# Neural-network predictions for real and hypothetical materials (not first-principles results)

[ML-r2SCAN and r2SCAN+rVV10] Ge2Se5 in No. 92: sub-bandgap reflectance = 0.20
[ML-hybrid DFT (HSE06)] SrAsF5 in No. 57: sub-bandgap reflectance = 0.042
[ML-DFT (r2SCAN)] Ba3MgO4 in No. 65: sub-bandgap reflectance = 0.11
[ML-hybrid DFT (HSE06)] CoCu6ReBr8Cl8 in Pm: sub-bandgap reflectance = 0.14
[ML-hybrid DFT (HSE06)] SnCuCaO4 in No. 74: sub-bandgap reflectance = 0.10
[ML-DFT (r2SCAN)] ZrBi2CaTe6 in No. 146: sub-bandgap reflectance = 0.33
[ML-hybrid DFT (HSE06)] MnCr7Ga7Pd7O43 in Pca21: sub-bandgap reflectance = 0.19
[ML-hybrid DFT (HSE06)] Ta2CoF12 in No. 9: sub-bandgap reflectance = 0.040
[ML-hybrid DFT (HSE06)] CaSiSnGeN4 in Pna21: sub-bandgap reflectance = 0.16
[ML-hybrid DFT (HSE06)] Nb2MnCa3O9 in No. 14: sub-bandgap reflectance = 0.12
[ML-hybrid DFT (HSE06)] ErK3Si2O7 in No. 84: sub-bandgap reflectance = 0.056
[ML-hybrid DFT (HSE06)] Bi3TiY3La3Cl11O10 in No. 14: sub-bandgap reflectance = 0.11
[ML-DFT (r2SCAN)] LiVO3 in C2/c: sub-bandgap reflectance = 0.09
[ML-hybrid DFT (HSE06)] cesium metaborate in No. 167: sub-bandgap reflectance = 0.048
[ML-PBEsol+U] WScMnO6 in No. 2: sub-bandgap reflectance = 0.19
[ML-r2SCAN+U and HSE06] LaSrGeO4 in No. 107: sub-bandgap reflectance = 0.14
[ML-DFT (r2SCAN)] BaZr(AsO4)2 in C2/m: sub-bandgap reflectance = 0.07
[ML-hybrid DFT (HSE06)] Sn3Mn3Rb2K2I16 in No. 8: sub-bandgap reflectance = 0.13
[ML-hybrid DFT (HSE06)] KV(SO4)2 in C2/m: sub-bandgap reflectance = 0.054
[ML-hybrid DFT (HSE06)] Ir2(SeO3)3 in P21/c: sub-bandgap reflectance = 0.12
[ML-hybrid DFT (HSE06)] Lu2ZnSe4 in Cmmm: sub-bandgap reflectance = 0.18
[ML-r2SCAN+U and HSE06] KFeCl2P2O6 in No. 36: sub-bandgap reflectance = 0.060
[ML-hybrid DFT (HSE06)] YVO8Mo2 in No. 39: sub-bandgap reflectance = 0.19
[ML-hybrid DFT (HSE06)] Sb2S3 in P21/c: sub-bandgap reflectance = 0.22
[ML-r2SCAN+U and r2SCAN+U+rVV10] SrSe2 in No. 166: sub-bandgap reflectance = 0.17
[ML-hybrid DFT (HSE06)] HfMn2Se4 in No. 91: sub-bandgap reflectance = 0.22
[ML-DFT-PBEsol] NdCuO2 in P63/mmc: sub-bandgap reflectance = 0.15
[ML-DFT (r2SCAN)] FeSbF8 in No. 11: sub-bandgap reflectance = 0.046
[ML-r2SCAN and r2SCAN+rVV10] InAg23S8Br8 in No. 5: sub-bandgap reflectance = 0.20
[ML-hybrid DFT (HSE06)] MnNaKAs2O6 in No. 4: sub-bandgap reflectance = 0.060
[ML-hybrid DFT (HSE06)] MgLi4SeO6 in No. 5: sub-bandgap reflectance = 0.07
[ML-hybrid DFT (HSE06)] Rb3CoCl6 in P-1: sub-bandgap reflectance = 0.063